{"compound": "K3ScU2O9", "space_group": "P-3m1", "method": "ML-r2SCAN shifted to the HSE06 gap", "birefringence at 589 nm": 0.0043}
{"compound": "CoV(PO4)2", "space_group": "P21/m", "method": "ML-r2SCAN+U shifted to the HSE06 gap", "birefringence at 589 nm": 0.244}